Machine-learning estimates, not calculations

Compound, Symmetry, Case, Functional, Remark, Result
monoclinic HfO2, -, Ba_Hf substitutional defect and Sr substituting for Hf on neighbouring sites, ML-predicted HSE06, shallow levels aren't counted, 0/-2 ionization level above the VBM 1.55 eV
diamond cubic Si, Fd-3m, "extra, interstitial Cl atom paired with a Li atom at an interstitial site", ML-HSE06, -, binding energy associated with Cl_i(0) + Li_i(+1) → Cl_i–Li_i(+1) 0.36 eV